{"compound": "BaSr4Lu2Bi4O18", "space_group": "P21, No. 4", "method": "ML-r²SCAN", "remark": "without LO-TO splitting", "ω_max(Γ) [cm⁻¹]": 685}